A fitted model's guesses for real and hypothetical materials (not simulated directly)

crystal  theory  remark  DC dielectric constant
amorphous Al58Ti22Mo20 oxide  ML-r2SCAN  a learned potential made the glass  13